Machine-learning estimates, not calculations

bixbyite Sc2O3, N_int [+1]; ML-predicted r2SCAN; rate-limiting migration barrier: 1.57 eV
cuprite Cu2O, Pt in interstitial configuration in the 0 charge state; estimated r2SCAN; migration enthalpy: 0.56 eV